Surrogate-model predictions

## HfO2 [Pca21], Li occupying one Hf site immediately neighbouring F at a site normally held by O
estimated HSE06 results
defect-pair binding energy for F_O(+1) + Li_Hf(+1) → F_O–Li_Hf(+2): 0.52 eV

## monoclinic ZrO2 [P21/c], nearest-neighbor pair of a Li atom at an interstitial site and a V_O vacancy
ML-HSE06 results
binding energy (positive if they attract) (v_O(+2) + Li_i(+1) → v_O–Li_i(+3)): -0.11 eV

## bixbyite In2O3, nearest-neighbour configuration of Y substituting for In and an extra Ni atom between lattice sites
surrogate HSE06 results
binding energy with pair and constituents neutral: 0.1 eV

## ZB InP, nearest-neighbor pair of an extra, interstitial Cu atom and S at a P site
surrogate HSE06 results
binding energy (positive if they attract) (between neutral defects): -0.28 eV

## zinc-blende GaAs, C_i-Cu_i complex
estimated HSE06 results
binding energy for E_F pinned at the valence band's top: 0.32 eV

## wurtzite GaN [P63mc], Sn_Ga-Ti_Ga complex
ML-HSE06 results
binding energy (positive if they attract) (Sn_Ga(+1) + Ti_Ga(+1) → Sn_Ga–Ti_Ga(+2)): -0.42 eV

## 4H-SiC [P63mc], O occupying one Si site paired with substitutional As on the C site at nearest-neighbour distance
surrogate HSE06 results
energy gain upon As_C(+1) + O_Si(-2) → As_C–O_Si(-1): 3.08 eV

## HfZrO4 [Pc], C on Hf's site next to N on O's site, an ordered alloy
surrogate HSE06 results
neutral-state association energy: 1.24 eV

## α-Al2O3, Hf on Al's site next to Na on Al's site
ML-estimated HSE06 results
fixed-charge binding energy for Hf_Al(-1) + Na_Al(-2) → Hf_Al–Na_Al(-3): -0.31 eV

## 2H-AlN, single Cd atom replacing Al immediately neighbouring Mg occupying one Al site
estimated HSE06 results
equilibrium binding energy at mid-gap: -0.6 eV

## quartz-type GeO2, Cl on O's site next to S on O's site
estimated HSE06 results
binding energy for Cl_O(+1) + S_O(0) → Cl_O–S_O(+1): 0.19 eV

## rutile TiO2, Ge substituting for Ti beside Al on the Ti site
ML-HSE06 results
equilibrium binding energy at mid-gap: -0.05 eV

## beta-Ga2O3 [C2/m], complex of B at a Ga site and an extra, interstitial H atom
estimated HSE06 results
pair binding energy for a Fermi level at the host's own trapped hole's level: 0.23 eV

## rhombohedral LaAlO3 [R-3c], P_Al-V_O pair
surrogate HSE06 results
equilibrium binding energy at the conduction band's bottom: 0.68 eV

## silicon, Te replacing a Si atom paired with interstitial Cu
estimated HSE06 results
complex binding energy with E_F at mid-gap: -0.02 eV

## hexagonal La2O3 [P-3m1], Ag on La's site next to P on La's site
estimated HSE06 results
binding energy associated with Ag_La(-2) + P_La(-2) → Ag_La–P_La(-4): 0.08 eV